Zr5Ir2Bi2 in Cmce was studied in ML-r²SCAN, quasi-harmonic to first order, where its r2SCAN-calculated average linear thermal expansivity at T = 300 K equals 9.9 ×10⁻⁶ K⁻¹.

Cu3Bi7Sb7Pt3 in P3m1 was studied in ML-DFT (r2SCAN), where its modulus of elasticity in shear equals 26.7 GPa.

Rb2BaAu4 in R-3m, No. 166 was studied in ML-DFT (r2SCAN), where its bulk elastic modulus equals 12.0 GPa.

Within ML-DFT (r2SCAN), the (210) Sr3Zr2Ge5 surface in Pnma, No. 62 is found to have a workfunction of 3.20 eV.

Be2B2O5 in Pbcn, No. 60 was studied in ML-DFT (r2SCAN), where its CBM effective mass equals 0.66 m_0.

Within ML-DFT (r2SCAN), Hf2NbC2 in C2/m, No. 12 is found to have a modulus of elasticity in shear of 125 GPa.

Within ML-r²SCAN+rVV10 with HSE06 band edges, monolayer Sb2Te3 on Bi(01-12) (remark: this method failed a lab check) is found to have an n-SBH of -0.15 eV.

Within ML-r²SCAN+rVV10, double-layer InOBr (remark: this method failed a lab check) is found to have a work of separation W_sep of 0.214 J m-2.

a-Si-N-H (33 at.% N and 8 at.% H, balance Si, 2.608 g/cc) was studied in ML-DFT (r2SCAN) (remark: a learned potential made the glass), where its DC dielectric constant equals 12.6.

Within ML-r²SCAN+rVV10, double-layer Mg3In2Te6 (remark: this method failed a lab check) is found to have a work of separation W_sep of 0.239 J m-2.

Within ML-DFT (r2SCAN), SrTa2H7 in I4_1md, No. 109 is found to have a ΔH_f of -0.34 eV/atom.

Within ML-r²SCAN and r²SCAN+rVV10, NaIn(IO3)4 in P-1, No. 2 is found to have a static dielectric constant κ of 11.4.

amorphous aluminum lanthanum oxynitride (La/(Al+La) = 0.36, N/(N+O) = 0.38) was studied in ML-r²SCAN+rVV10 (remark: a learned potential made the glass), where its formation energy E_f equals -2.62 eV/atom.

Within ML-DFT (r2SCAN), LiAsO3 in P21/c is found to have a static dielectric constant κ of 7.1.

the (115) FeAu2Ni2 surface in P-4m2, No. 115 was studied in ML-BEEF-vdW, on RPBE's structures, where its adsorption energy ΔE_O calculated with the BEEF-vdW functional equals 0.32 eV.

the CuSe2/Si(110) interface, with H segregated at the interface was studied in ML-DFT (r2SCAN), where its specific interface energy γ_i equals 0.07 J m-2.